Estimates, from a fitted model

# ML-estimated direct band gap [eV]; ML-estimated melting temperature [kelvins]
La9Eu4Al3Si2O26 is 2.38 2126
TiIrSb0.8Sn0.2 is 1.87 1906
AgIn0.94Sn0.06O2 is 2.91 1557
NdSe14 is 1.71 649
KSiSb is 1.17 933
In8Mg9V3IrO20 is 1.99 1759
Cd3Te2Br2 is 2.66 915
Cs3In2Cl8.46Br0.54 is 4.59 807
K2Ho2Si2MoO11 is 4.01 1522
monoclinic Cu2GeS0.3Se2.7 (Cc) is 0.98 972
Rb2Ti0.06Zr0.94I6 is 1.90 912
tetragonal Sr0.15Ba0.85ZrN2 (P4/nmm) is 1.92 2028
NbPO is 1.25 1823
GdIO is 4.03 1767
La1.63Bi0.37S3 is 1.97 1721
Rb3N is 0.94 573
K2NiN2 is 1.69 930